ML-r2SCAN+rVV10 with HSE06 band edges predicts that gallium(III) selenide (010) grown on calcium hydride (001) has a valence offset (film less substrate) of 1.01 eV.

ML-r2SCAN+rVV10 with HSE06 band edges gives terbium arsenate (100) grown on magnesium stannide (110) (remark: 4f levels left out) a valence offset (film less substrate) of -5.20 eV.

ML-r2SCAN+rVV10 with HSE06 band edges predicts that gadolinium aluminate (100) grown on copper gallium diselenide (101), lattice match 2 (remark: 4f levels left out) has a valence offset (film less substrate) of -3.00 eV.

ML-r2SCAN+rVV10 with HSE06 band edges gives silicon disulfide (010) grown on rhombohedral gallium oxide (01-12), lattice match 2 a valence offset (film less substrate) of 0.64 eV.

ML-r2SCAN+rVV10 with HSE06 band edges predicts that MgBe2N2(10-11) grown on RbLaO2(10-14) has a valence offset (film less substrate) of 1.71 eV.

ML-r2SCAN+rVV10 with HSE06 band edges predicts that zirconium diselenide (0001) grown on RbLaO2(10-14), lattice match 2 has a valence offset (film less substrate) of 0.16 eV.

ML-r2SCAN+rVV10 with HSE06 band edges gives Fm-3m BaF2(111) on P63/mmc GaS(0001), fit 2 a valence offset (film less substrate) of -2.96 eV.

ML-r2SCAN+rVV10 with HSE06 band edges gives barium tungstate (112) grown on cubic tellurium(100), lattice match 3 a valence offset (film less substrate) of -3.44 eV.

ML-r2SCAN+rVV10 with HSE06 band edges predicts that Pnma PbCl2(100) on P-3m1 TiS2(0001) has a valence offset (film less substrate) of -1.86 eV.

ML-r2SCAN+rVV10 with HSE06 band edges gives germanium monosulfide (001) grown on barium hexafluorostannate (11-20) a valence offset (film less substrate) of 5.80 eV.

ML-r2SCAN+rVV10 with HSE06 band edges gives Fm-3m Cs2PbCl6(111) on I-42d CuGaSe2(101) a valence offset (film less substrate) of -1.81 eV.

ML-r2SCAN+rVV10 with HSE06 band edges gives boron arsenide (110) grown on lanthanum gallate (001), lattice match 2 a valence offset (film less substrate) of 4.11 eV.

ML-r2SCAN+rVV10 with HSE06 band edges predicts that P-3m1 SnSe2(0001) on Fm-3m TmN(100) (remark: 4f levels left out) has a valence offset (film less substrate) of -0.76 eV.

ML-r2SCAN+rVV10 with HSE06 band edges gives P-3m1 Mg3Nb6O11(11-20) on Cmc21 Ag2GeS3(100) a valence offset (film less substrate) of 0.76 eV.

ML-r2SCAN+rVV10 with HSE06 band edges predicts that platinum(II) sulfide (101) grown on rhombohedral alumina(0001), lattice match 2 has a valence offset (film less substrate) of 1.68 eV.

ML-r2SCAN+rVV10 with HSE06 band edges gives zirconium triselenide (001) grown on potassium trisulfide (100) a valence offset (film less substrate) of 0.08 eV.

ML-r2SCAN+rVV10 with HSE06 band edges gives scandium niobate (010) grown on hexagonal cadmium selenide (10-10) a valence offset (film less substrate) of -2.28 eV.

ML-r2SCAN+rVV10 with HSE06 band edges predicts that silica(110) [I-42d] grown on lead(II) oxide (100) has a valence offset (film less substrate) of -3.46 eV.

ML-r2SCAN+rVV10 with HSE06 band edges predicts that magnesium fluoride (100) grown on zinc oxide (10-10) has a valence offset (film less substrate) of -3.68 eV.

ML-r2SCAN+rVV10 with HSE06 band edges gives palladium diselenide (001) grown on lead sulfide (100) a valence offset (film less substrate) of -0.36 eV.

ML-r2SCAN+rVV10 with HSE06 band edges predicts that cubic carbon(110) grown on gadolinium titanate (110), lattice match 2 (remark: 4f levels left out) has a valence offset (film less substrate) of 1.58 eV.

ML-r2SCAN+rVV10 with HSE06 band edges predicts that CaIn2P2(0001) grown on cubic cadmium selenide (100) has a valence offset (film less substrate) of 1.23 eV.

ML-r2SCAN+rVV10 with HSE06 band edges predicts that ruthenium monosilicide (110) grown on boron subarsenide (01-12) has a valence offset (film less substrate) of 1.80 eV.

ML-r2SCAN+rVV10 with HSE06 band edges predicts that cesium hexachloroplatinate (110) grown on LuNiSb(110), lattice match 3 has a valence offset (film less substrate) of -2.42 eV.